These calculated values have been blurred a little, so none is exact

Within approximate HSE06, the Mg_Hf-Ta_Hf pair in Hf0.5Zr0.5O2 in hafnia's polar orthorhombic form, with Hf and Zr in alternate (001) planes (remark: the host may rearrange around Mg_Hf–Ta_Hf(+1); the host may rearrange around Mg_Hf(0)) is found to have a binding energy (positive if they attract) (Mg_Hf(0) + Ta_Hf(+1) → Mg_Hf–Ta_Hf(+1)) of 0.09 eV.
Within approximate HSE06, germanium at a gallium site paired with titanium replacing a gallium atom in β-Ga2O3 is found to have a binding energy (positive if they attract) (Ge_Ga(+1) + Ti_Ga(0) → Ge_Ga–Ti_Ga(+1)) of 0.16 eV.
A Mg atom occupying an In site next to S replacing a P atom in zinc-blende InP (F-43m) was studied in approximate HSE06, where its binding energy of the 0 complex equals 0.96 eV.
Within approximate HSE06, substitutional Ni on the Zn sublattice diffusing with a Zn vacancy with charge -2 in ZnS (zinc-blende, unpaired electrons: 2) is found to have an activation energy for migration (in all three dimensions) of 0.82 eV.
The +2 state of interstitially diffusing Cr in ZnSe (zinc-blende, unpaired electrons: 4) was studied in approximate HSE06, where its diffusion barrier (in all three dimensions) equals 0.82 eV.
Within approximate r2SCAN, Zn_int carrying total charge +2 in zinc-blende GaAs is found to have a migration barrier (in all three dimensions) of 0.28 eV.
Within approximate HSE06, La on Hf's site next to Sr on Hf's site in polar orthorhombic HfO2 is found to have a binding energy (positive if they attract) (Fermi level at mid-gap) of -0.49 eV.
Within approximate HSE06, the 0 state of Ar interstitial in GeO2 (P42/mnm) (rutile) is found to have a long-range migration barrier (along [0 0 1]) of 0.49 eV.